According to ML-r²SCAN, amorphous 33.8Al2O3–46.2SiO2–20Y2O3 (mol%) (remark: a learned potential made the glass) has a predicted electronic band gap taking tail states into account of 4.49 eV.
According to ML-r2SCAN+rVV10 with HSE06 band edges, P_{Se} in Tl3BSe3 (P21/m, no. 11) (under the most favorable growth conditions for the defect) (remark: further charges may be stable) has a defect formation energy with EF halfway between the VBM and CBM of 1.56 eV.